Estimates for ideal, clean interfaces

Ag(111) on Mo-terminated SrMoO3(001) was studied in surrogate r2SCAN+rVV10 (remark: this method has passed no lab check, and failed one on pairs that react), where its work of separation equals 1.33 J m⁻². Within surrogate r2SCAN+rVV10, Nb3Ge(111) [Pm-3n] on a MgS(100) [Fm-3m] substrate (remark: this method failed a lab check: work of separation) is found to have a work of separation of 1.45 J m⁻². BaAg2(011) [Imma] on a V2GaC(10-10) [P6_3/mmc] substrate was studied in surrogate r2SCAN+rVV10, where its work of separation equals 1.14 J m⁻². Within surrogate r2SCAN+rVV10, Ti5Se4(110) [I4/m] on a Tm(10-10) [P6_3/mmc] substrate is found to have a work of separation of 1.93 J m⁻². Within surrogate r2SCAN+rVV10, Ag(110) [Fm-3m] on a Ba3P4(110) [Fdd2] substrate (remark: this method failed a lab check: work of separation) is found to have a work of separation of 1.05 J m⁻². Ti2GaN(0001) [P6_3/mmc] on a GeSe(100) [Pnma] substrate was studied in surrogate r2SCAN+rVV10 (remark: this method failed a lab check: work of separation), where its work of separation equals 2.84 J m⁻². Nb2Se3(10-1) [P2_1/m] on a Ru5Si3(110) [Pbam] substrate was studied in surrogate r2SCAN+rVV10, where its work of separation equals 1.65 J m⁻². Within surrogate r2SCAN+rVV10, PdSi(101) [Pnma] on a BaCu2S2(100) [Pnma] substrate (remark: this method failed a lab check: work of separation) is found to have a work of separation of 1.84 J m⁻². Fm-3m Ca(100) on P63/mmc Co(0001) was studied in surrogate r2SCAN+rVV10, where its work of separation equals 2.54 J m⁻². Within surrogate r2SCAN+rVV10, Li2Se(111) [Fm-3m] on a GeSe(001) [Pnma] substrate is found to have a work of separation of 0.27 J m⁻². LaZn(110) [Pm-3m] on a Ca2Nb2O7(110) [Fd-3m] substrate was studied in surrogate r2SCAN+rVV10 (remark: this method failed a lab check: work of separation), where its work of separation equals 1.43 J m⁻². Within surrogate r2SCAN+rVV10, Fe(110) on TaN(110) (rock salt structure) (remark: this method has passed no lab check, and failed one on pairs that react) is found to have a work of separation of 4.22 J m⁻².